A fitted model's guesses for real and hypothetical materials (not simulated directly):

crystal; symmetry; functional; remark; result
AsIr3Al4; R3; ML-r²SCAN; -; bulk elastic modulus 188 GPa
amorphous Ge9Te91; -; ML-r2SCAN+rVV10; a learned potential made the glass; dens. 5.6 g/cc